ML estimates for known or invented materials (not calculations):

* Ti3InN(100) (Pm-3m) grown on MgAl2Se4(0001) (R-3m): ML-r2SCAN+rVV10 (remark: this method failed a lab check) W_sep 0.68 J m⁻²
* Nd2O2Te(103) (I4/mmm) grown on LiAlSi(110) (F-43m): ML-r2SCAN+rVV10 (remark: this method failed a lab check) W_sep 1.01 J m⁻²
* Nb3Au(100) (Pm-3n) grown on In4Se3(010) (Pnnm): ML-r2SCAN+rVV10 (remark: this method failed a lab check) W_sep 2.07 J m⁻²
* SrHCl(001) (P4/nmm) grown on Cu(111) (Fm-3m): ML-r2SCAN+rVV10 (remark: this method failed a lab check) W_sep 0.61 J m⁻²
* P3121 IrGe4(0001) on P-4m2 InGaAs2(100) [zincblende (110)]: ML-r2SCAN+rVV10 (remark: this method failed a lab check) W_sep 1.38 J m⁻²
* LiPb(01-12) (R-3m) grown on NaRhO2(10-14) (R-3m): ML-r2SCAN+rVV10 (remark: this method failed a lab check) W_sep 1.41 J m⁻²
* I4/mcm CuAl2(110) on P42/mnm NiF2(110): ML-r2SCAN+rVV10 (remark: this method failed a lab check) W_sep 1.25 J m⁻²
* ZrSi2(001) (Cmcm) grown on YAg(110) (Pm-3m), lattice match 3: ML-r2SCAN+rVV10 (remark: this method failed a lab check) W_sep 2.49 J m⁻²
* CdS(11-20) (P63mc) grown on CaF2(111) (Fm-3m): ML-r2SCAN+rVV10 (remark: this method failed a lab check) W_sep 0.35 J m⁻²
* GeSe(100) (Pnma) grown on AgAlTe2(110) (I-42d), lattice match 3: ML-r2SCAN+rVV10 (remark: this method failed a lab check) W_sep 0.24 J m⁻²
* AlAs(111)A (F-43m) grown on K2S(111) (Fm-3m): ML-r2SCAN+rVV10 (remark: this method failed a lab check) W_sep 0.75 J m⁻²
* Li(100) (Im-3m) grown on MoS2(0001) (P63/mmc): ML-r2SCAN+rVV10 (remark: this method failed a lab check) W_sep 0.96 J m⁻²
* BaAg5(0001) (P6/mmm) grown on Sb2Te3(0001) (R-3m): ML-r2SCAN+rVV10 (remark: this method failed a lab check) W_sep 0.91 J m⁻²
* Fe3O4(100) (Fd-3m) grown on AlN(11-20) (P63mc), lattice match 2: ML-r2SCAN+rVV10 (remark: this method failed a lab check) W_sep 2.55 J m⁻²
* Pmmn Cu3Al(100) on Fm-3m HoTe(100): ML-r2SCAN+rVV10 (remark: this method failed a lab check) W_sep 1.54 J m⁻²
* ZrPtGe(001) (Pnma) grown on ZnS(111)A (F-43m): ML-r2SCAN+rVV10 (remark: this method failed a lab check) W_sep 1.68 J m⁻²
* I41/amd LuVO4(100) on R-3m RbTbSe2(0001): ML-r2SCAN+rVV10 (remark: this method failed a lab check) W_sep 0.33 J m⁻²
* NiGe(001) (Pnma) grown on Al2Ge2O7(100) (C2/c): ML-r2SCAN+rVV10 (remark: this method failed a lab check) W_sep 1.15 J m⁻²
* F-43m YNiSb(110) on Pnma LaYO3(001): ML-r2SCAN+rVV10 (remark: this method failed a lab check) W_sep 1.93 J m⁻²
* Mn3Ga(001) (I4/mmm) grown on RbAu(110) (Pm-3m): ML-r2SCAN+rVV10 (remark: this method failed a lab check) W_sep 1.27 J m⁻²
* LiBr(110) (Fm-3m) grown on LiPd(0001) (P-6m2): ML-r2SCAN+rVV10 (remark: this method failed a lab check) W_sep 0.81 J m⁻²
* BeSiN2(010) (Pna21) grown on ZrS3(001) (P21/m): ML-r2SCAN+rVV10 (remark: this method failed a lab check) W_sep 0.34 J m⁻²
* Fd-3m NdMg2(110) on Fm-3m K2S(111): ML-r2SCAN+rVV10 (remark: this method failed a lab check) W_sep 0.51 J m⁻²
* Ti(0001) (P63/mmc) grown on SnF3(111) (Fm-3m): ML-r2SCAN+rVV10 (remark: this method failed a lab check) W_sep 3.68 J m⁻²
* Ir(111) (Fm-3m) grown on Rb2SnCl6(110) (Fm-3m): ML-r2SCAN+rVV10 (remark: this method failed a lab check) W_sep 0.59 J m⁻²
* RbNdS2(10-14) (R-3m) grown on Mo3Te4(10-11) (R-3): ML-r2SCAN+rVV10 (remark: this method failed a lab check) W_sep 0.50 J m⁻²
* Pm-3m TmAu(110) on P63/mmc Nb2AlC(0001): ML-r2SCAN+rVV10 (remark: this method failed a lab check) W_sep 3.30 J m⁻²
* P4/nmm NdSF(001) on Fm-3m CaSe(100), fit 2: ML-r2SCAN+rVV10 (remark: this method failed a lab check) W_sep 0.67 J m⁻²
* AlAs(110) (F-43m) grown on BaSiS3(10-1) (C2/c): ML-r2SCAN+rVV10 (remark: this method failed a lab check) W_sep 0.47 J m⁻²
* CuI(110) (F-43m) grown on Au(111) (Fm-3m): ML-r2SCAN+rVV10 (remark: this method failed a lab check) W_sep 0.88 J m⁻²
* GeSe(001) (Pnma) grown on WSe2(0001) (P63/mmc): ML-r2SCAN+rVV10 (remark: this method failed a lab check) W_sep 0.28 J m⁻²
* NaErS2(0001) (R-3m) grown on CaAl4O7(100) (C2/c): ML-r2SCAN+rVV10 (remark: this method failed a lab check) W_sep 0.87 J m⁻²